Within ML-r2SCAN+rVV10, YAlAs$_{2}$ (11$\bar{2}$0) in P3m1, no. 156 is found to have an ionization energy of 4.6 eV.

Zn$_{3}$BN$_{3}$ (10$\bar{1}$0) in P6$_{3}$/mmc, no. 194 was studied in ML-r2SCAN meta-GGA, where its ionization energy equals 4.3 eV.

Cu$_{2}$(TeO$_{3}$)Cl$_{2}$ (001) in P2$_{1}$/m, no. 11 was studied in ML-r2SCAN+U+rVV10, where its ionization energy equals 7.0 eV.

A (11$\bar{1}$)-oriented surface of niobium(V) oxynitride (NbON) in P2$_{1}$/c, no. 14 was studied in ML-r2SCAN meta-GGA, where its ionization energy equals 6.5 eV.

Within ML-r2SCAN+U+rVV10, a (100)-oriented surface of magnesium diiodide (MgI$_{2}$) in Fd$\bar{3}$m, no. 227 is found to have an ionization energy of 6.5 eV.

Cd$_{3}$In$_{2}$Te$_{6}$ (11$\bar{2}$0) in R3, no. 146 was studied in ML-r2SCAN+rVV10, where its ionization energy equals 5.5 eV.

RaThSb$_{2}$ (0001) in R$\bar{3}$m, no. 166 was studied in ML-r2SCAN+rVV10, where its ionization energy equals 1.8 eV.

Within ML-r2SCAN meta-GGA, SrW$_{3}$O$_{10}$ (100) in P2$_{1}$/c, no. 14 is found to have an ionization energy of 7.9 eV.